Surrogate-model predictions

With ML-predicted HSE06 hybrid DFT, we obtain for a nearest-neighbor Beᵢ–Crᵢ pair in theta-aluminum(III) oxide (C2/m) a binding energy of the complex ((Beᵢ-Crᵢ) (q = 0) formed from Beᵢ (q = 0) + Crᵢ (q = 0), energy cost of separating the pair) of 0.85 eV.